Machine-learning estimates.

ML-r2SCAN+U+rVV10 gives CaCrF₅ in C2/c a Pugh ratio (K/G) of 2.28.
ML-r2SCAN+U predicts that Ga₃O₄ in Fmm2 has a Pugh ratio (K/G) of 2.19.
ML-DFT (r2SCAN) predicts that ZrIr2Zn in P63/mmc has a Pugh ratio (K/G) of 3.06.
ML-DFT (r2SCAN) predicts that AcYbSi2Ge2 in I41/amd has a Pugh ratio (K/G) of 2.84.
ML-DFT (r2SCAN) gives SrIrSnAl₃ in Pmma a Pugh ratio (K/G) of 1.55.
ML-DFT (r2SCAN) gives MgCrAg₂ in P4/mmm a Pugh ratio (K/G) of 2.30.
ML-DFT (r2SCAN) predicts that CaTa₂Ge in R3̄m has a Pugh ratio (K/G) of 2.10.
ML-DFT (r2SCAN) gives Ti₂ZnAl in Amm2 a Pugh ratio (K/G) of 1.64.
ML-DFT (r2SCAN) predicts that Zr₈CN₇ in Pmmm has a Pugh ratio (K/G) of 1.57.
ML-DFT (r2SCAN) gives Al₁₂CoSi₃ in Pmmm a Pugh ratio (K/G) of 2.03.
ML-DFT (r2SCAN) predicts that Mn₆Dy₂As in P6̄2m has a Pugh ratio (K/G) of 1.40.
ML-DFT (r2SCAN) gives Ta2MgPt in Cmmm a Pugh ratio (K/G) of 2.44.
ML-DFT (r2SCAN) gives BaLaMg2Ru in P4/mmm a Pugh ratio (K/G) of 1.94.
ML-DFT (r2SCAN) gives AgV₆Mn₂ in C2/m a Pugh ratio (K/G) of 2.33.
ML-DFT (r2SCAN) gives FeRh₅Pd₄ in P4/mmm a Pugh ratio (K/G) of 2.49.
ML-DFT (r2SCAN) predicts that LaPtRh2Ga2 in Pmm2 has a Pugh ratio (K/G) of 2.61.
ML-DFT (r2SCAN) gives Sr₅W₂C₇ in P1̄ a Pugh ratio (K/G) of 1.96.
ML-DFT (r2SCAN) predicts that Sr2In3Mo in Cm has a Pugh ratio (K/G) of 1.84.
ML-DFT (r2SCAN) gives NiTi₃S₆ in R3̄ a Pugh ratio (K/G) of 1.36.
ML-DFT (r2SCAN) predicts that Ti₆BeBi₂ in P6̄2m has a Pugh ratio (K/G) of 1.74.
ML-DFT (r2SCAN) gives Ba2Ni(BO3)2 in R-3m a Pugh ratio (K/G) of 2.62.
ML-DFT (r2SCAN) predicts that Er2Al3Si2 in C2/m has a Pugh ratio (K/G) of 1.30.
ML-DFT (r2SCAN) gives YMg2Cu3 in P4/mmm a Pugh ratio (K/G) of 2.21.
ML-DFT (r2SCAN) predicts that Ag₇SbSe₆ in R3 has a Pugh ratio (K/G) of 4.32.
ML-r2SCAN+rVV10 gives Si₃Te₂Se in P3̄m1 a Pugh ratio (K/G) of 1.28.
ML-DFT (r2SCAN) predicts that Mo₈Se in I4/mmm has a Pugh ratio (K/G) of 2.32.
ML-DFT (r2SCAN) predicts that BaMn₂P₂ in I4/mmm has a Pugh ratio (K/G) of 1.52.
ML-DFT (r2SCAN) predicts that Gd₅Te in Cm has a Pugh ratio (K/G) of 1.71.
ML-DFT (r2SCAN) gives VZr₂TiCu₂ in P4mm a Pugh ratio (K/G) of 2.60.
ML-DFT (r2SCAN) gives Ca4In in I41/amd a Pugh ratio (K/G) of 1.56.
ML-DFT (r2SCAN) gives PtNi6Ga in P4/mmm a Pugh ratio (K/G) of 2.46.
ML-DFT (r2SCAN) predicts that Zr6PdZn5 in Immm has a Pugh ratio (K/G) of 3.22.